amorphous silicon boron oxynitride (B/(Si+B) = 0.15, N/(N+O) = 0.39) | ML-r2SCAN with HSE06's shift (remark: a learned potential made the glass; this method failed a lab check) | predicted Tauc gap energy E$_{T}$: 5.28 eV
amorphous silicon boron oxynitride (B/(Si+B) = 0.15, N/(N+O) = 0.22) | ML-r2SCAN with HSE06's shift (remark: a learned potential made the glass; this method failed a lab check) | predicted Tauc gap energy E$_{T}$: 5.71 eV
amorphous Al$_{0.49}$Hf$_{0.41}$Nb$_{0.1}$O$_{1.8}$ | ML-r2SCAN with HSE06's shift (remark: a learned potential made the glass; this method failed a lab check) | predicted Tauc gap energy E$_{T}$: 4.48 eV
amorphous aluminum titanium oxynitride (Ti/(Al+Ti) = 0.43, N/(N+O) = 0.49) | ML-r2SCAN with HSE06's shift (remark: a learned potential made the glass; this method failed a lab check) | predicted Tauc gap energy E$_{T}$: 3.31 eV